Surrogate-model predictions

ferroelectric orthorhombic hafnium dioxide, Al–Li defect pair (Al_Hf–Li_i) by estimated HSE06 -> pair binding energy (> 0 is attractive) for Fermi level in the middle of the gap 0.95 eV
aluminium nitride (AlN), P–Sn defect pair (P_N–Sn_Al) by surrogate HSE06 -> pair binding energy (> 0 is attractive) for Fermi level in the middle of the gap 0.29 eV
anatase (titania), C–Fe defect pair (C_O–Fe_i) by ML-estimated HSE06 -> pair binding energy (> 0 is attractive) for neutral pair from neutral constituents 1.15 eV
hexagonal boron nitride, P–Cl defect pair (P_B–Cl_i) by ML-estimated HSE06 -> pair binding energy (> 0 is attractive) for Fermi level at the conduction band minimum 0.86 eV
cubic diamond (carbon), Ge–I defect pair (Ge_C–I_C) by ML-HSE06 (remark: shallow levels aren't counted) -> donor ionization energy (+/0) 1.74 eV
alpha-quartz SiO2 in P3221, Y on Si's site next to interstitial F by estimated HSE06 (remark: shallow levels aren't counted) -> acceptor ionization energy (0/-) 2.38 eV
hexagonal lanthanum(III) oxide in P-3m1, no. 164, Y–N defect pair (Y_La–N_i) by ML-estimated HSE06 -> pair binding energy (> 0 is attractive) for Y_La× + N_i•• ⇌ (Y_La-N_i)•• 0.31 eV
sinoite (disilicon dinitride oxide), Ga–Se defect pair (Ga_Si–Se_O) by surrogate HSE06 (remark: shallow levels aren't counted) -> acceptor ionization energy (0/-) 2.17 eV
magnesia (MgO), B–In defect pair (B_Mg–In_Mg) by estimated HSE06 (remark: shallow levels aren't counted) -> (2+/0) defect level above the top of the valence band 5.15 eV
wurtzite beryllia in P6_3mc, no. 186, I–vacancy defect pair (I_O–V_O) by ML-HSE06 (remark: shallow levels aren't counted) -> (-/3-) defect level above the top of the valence band 8.33 eV
rutile stannic oxide in P4_2/mnm, no. 136, migration of the vanadium interstitial, singly positive by ML-estimated r2SCAN -> migration barrier 1.02 eV
zinc(II) selenide (ZnSe), Ga–Si defect pair (Ga_Zn–Si_Se) by ML-HSE06 -> pair binding energy (> 0 is attractive) for Ga_Zn• + Si_Se× ⇌ (Ga_Zn-Si_Se)• 0.44 eV
monoclinic zirconium oxide, C–Cl defect pair (C_Zr–Cl_i) by ML-predicted HSE06 (remark: shallow levels aren't counted) -> (3-/5-) defect level below the bottom of the conduction band 0.15 eV
corundum (aluminium oxide), Re–Zr defect pair (Re_Al–Zr_Al) by ML-HSE06 -> pair binding energy (> 0 is attractive) for Re_Al′ + Zr_Al′ ⇌ (Re_Al-Zr_Al)′′ 1.69 eV
zinc-blende Si0.5Ge0.5, P–S defect pair (P_Si–S_Si), an ordered alloy by ML-estimated HSE06 -> pair binding energy (> 0 is attractive) for P_Si• + S_Si× ⇌ (P_Si-S_Si)• 0.26 eV
c-boron monoarsenide, Ba–Sc defect pair (Ba_B–Sc_B) by surrogate HSE06 -> pair binding energy (> 0 is attractive) for Ba_B• + Sc_B× ⇌ (Ba_B-Sc_B)• 0.6 eV
tetragonal stannous oxide, F–Mg defect pair (F_O–Mg_Sn) by estimated HSE06 -> pair binding energy (> 0 is attractive) for F_O• + Mg_Sn′′ ⇌ (F_O-Mg_Sn)′ 0.69 eV
4H-carborundum, P–Pd defect pair (P_C–Pd_Si) by ML-estimated HSE06 -> pair binding energy (> 0 is attractive) for P_C• + Pd_Si′′ ⇌ (P_C-Pd_Si)′ 1.48 eV
rock-salt tantalum monocarbide in Fm-3m, no. 225, Ta-vacancy-assisted migration of Ta-site Fe by ML-predicted r2SCAN -> migration barrier 4.49 eV
bulk 2H-molybdenum(IV) sulfide in P6_3/mmc, no. 194, migration of the Be interstitial, net charge 0 by ML-HSE06 -> migration barrier 0.97 eV
beta-Ga2O3 in C2/m, Ti on Ga's site next to interstitial F by ML-estimated HSE06 (remark: shallow levels aren't counted) -> acceptor ionization energy (0/-) 4.05 eV
gallium(III) nitride (GaN), P–Ta defect pair (P_Ga–Ta_Ga) by estimated HSE06 -> pair binding energy (> 0 is attractive) for P_Ga•• + Ta_Ga•• ⇌ (P_Ga-Ta_Ga)•••• -1.61 eV
gallium(III) antimonide (GaSb), Na–H defect pair (Na_Ga–H_i) by ML-estimated HSE06 -> pair binding energy (> 0 is attractive) for Fermi level at the conduction band minimum 0.41 eV
InGaZnO4 in P2/m, vanadium migration by the interstitial mechanism, ordered crystalline, charge +2 by ML-r2SCAN -> migration barrier 1.09 eV